Estimated by a model fitted to DFT

When Fd-3m Fe3O4(100) on Pbca PdSe2(001) is calculated with ML-r²SCAN+rVV10 (remark: this method failed a lab check: work of separation), the ideal work of separation is 1 J m-2.
When Ti(0001) deposited on Al-ended LiAlO2(101) (γ-LiAlO2 type) is calculated with ML-r²SCAN+rVV10 (remark: this method failed a lab check: a work of adhesion's change between two substrates), the ideal work of separation is 2.6 J m-2.
When AgMg(110) deposited on N-ended Ti3AlN(001) (antiperovskite type) is calculated with ML-r²SCAN+rVV10 (remark: this method has passed no lab check, and failed one on pairs that react), the ideal work of separation is 1.9 J m-2.
When P21/c MoO2(010) on 4H SiC(11-20) is calculated with ML-r²SCAN+rVV10 (remark: this method failed a lab check: work of separation), the ideal work of separation is 3.2 J m-2.
When NaCl(100) (Fm-3m) grown on Rb2Se(110) (Fm-3m) is calculated with ML-r²SCAN+rVV10, the ideal work of separation is 0.3 J m-2.
We ran ML-r²SCAN+rVV10 on TiAl3(001) (I4/mmm) grown on FePt(101) (P4/mmm) and found that its ideal work of separation is 4.1 J m-2.
When Pd16S7(110) (I-43m) grown on Cu3Au(110) (Pm-3m) is calculated with ML-r²SCAN+rVV10, the ideal work of separation is 3 J m-2.
When Au(110) (Fm-3m) grown on Nb3Se4(10-10) (P63/m) is calculated with ML-r²SCAN+rVV10, the ideal work of separation is 1.5 J m-2.
We ran ML-r²SCAN+rVV10 on Pm-3m TmIn3(110) on Fm-3m Au(111) and found that its ideal work of separation is 2.3 J m-2.
When Mo2GaC(10-12) (P63/mmc) grown on Th(111) (Fm-3m) is calculated with ML-r²SCAN+rVV10, the ideal work of separation is 3.4 J m-2.
When TaMoN(001) (P4/nmm) grown on YZn(100) (Pm-3m) is calculated with ML-r²SCAN+rVV10, the ideal work of separation is 2.7 J m-2.
When CoPt(101) (P4/mmm) grown on BN(110) (F-43m) is calculated with ML-r²SCAN+rVV10 (remark: this method failed a lab check: work of separation), the ideal work of separation is 1.5 J m-2.
When Sr(111) deposited on Ru-ended RuSi(111) (caesium chloride type) is calculated with ML-r²SCAN+rVV10 (remark: this method has passed no lab check, and failed one on pairs that react), the ideal work of separation is 2.5 J m-2.
We ran ML-r²SCAN+rVV10 on MnIr(112) (P4/mmm) grown on CaZn2P2(0001) (P-3m1) (remark: this method failed a lab check: work of separation) and found that its ideal work of separation is 2.5 J m-2.
We ran ML-r²SCAN+rVV10 on NbB(010) (Cmcm) grown on Ba2ZnBi2(010) (Ibam) (remark: this method failed a lab check: work of separation) and found that its ideal work of separation is 1.6 J m-2.
We ran ML-r²SCAN+rVV10 on SrZnF4(001) (I41/a) grown on AlInP2(100) (P-4m2) [zincblende (110)] and found that its ideal work of separation is 1.2 J m-2.
We ran ML-r²SCAN+rVV10 on TiSi2(021) (Cmcm) grown on ZrS3(001) (P21/m) (remark: this method failed a lab check: work of separation) and found that its ideal work of separation is 0.8 J m-2.
When Fm-3m Rh(100) on Pm-3m KMgH3(110) is calculated with ML-r²SCAN+rVV10 (remark: this method failed a lab check: work of separation), the ideal work of separation is 2.3 J m-2.
When Pnnm PtGe2(010) on Pnnm FeP2(101) is calculated with ML-r²SCAN+rVV10 (remark: this method failed a lab check: work of separation), the ideal work of separation is 2.3 J m-2.
We ran ML-r²SCAN+rVV10 on Ce(001) deposited on V-ended VB2(0001) (aluminium diboride type) (remark: this method has passed no lab check, and failed one on pairs that react) and found that its ideal work of separation is 3.2 J m-2.
When Pm-3n Mo3Ga(111) on Fm-3m Co2MnSi(111) is calculated with ML-r²SCAN+rVV10, the ideal work of separation is 5.5 J m-2.
When HfTe5(010) (Cmcm) grown on MgPd(111) (Pm-3m) is calculated with ML-r²SCAN+rVV10, the ideal work of separation is 1.1 J m-2.
We ran ML-r²SCAN+rVV10 on TaN(10-11) (P-6m2) grown on BaTiO3(010) (Amm2) (remark: this method failed a lab check: work of separation) and found that its ideal work of separation is 2.9 J m-2.
We ran ML-r²SCAN+rVV10 on P63/mmc Ti2AlC(0001) on Pna21 CdP2(100) (remark: this method failed a lab check: work of separation) and found that its ideal work of separation is 2.6 J m-2.
When I4/m Hf5Te4(100) on Fd-3m YIr2(110) is calculated with ML-r²SCAN+rVV10, the ideal work of separation is 2.7 J m-2.
We ran ML-r²SCAN+rVV10 on Hf3AlN(010) (Cmcm) grown on SrPd2(110) (Fd-3m) and found that its ideal work of separation is 3.8 J m-2.
When CuAu(101) deposited on LaInO3(100) (orthorhombic perovskite type) is calculated with ML-r²SCAN+rVV10 (remark: this method failed a lab check: a work of adhesion's change between two substrates), the ideal work of separation is 1.2 J m-2.
We ran ML-r²SCAN+rVV10 on Cu3NbS4(100) (P-43m) grown on SnO(001) (P4/nmm) and found that its ideal work of separation is 0.7 J m-2.
We ran ML-r²SCAN+rVV10 on ZrC(100) (Fm-3m) grown on Na(100) (Im-3m) and found that its ideal work of separation is 0.8 J m-2.
When Ta2N(10-10) (P-31m) grown on KDyS2(10-14) (R-3m) is calculated with ML-r²SCAN+rVV10 (remark: this method failed a lab check: work of separation), the ideal work of separation is 1.5 J m-2.
When In(001) (I4/mmm) grown on HfSi2(021) (Cmcm) is calculated with ML-r²SCAN+rVV10, the ideal work of separation is 1.3 J m-2.
When HfN(100) (Fm-3m) grown on PrMg2(111) (Fd-3m) is calculated with ML-r²SCAN+rVV10, the ideal work of separation is 1.8 J m-2.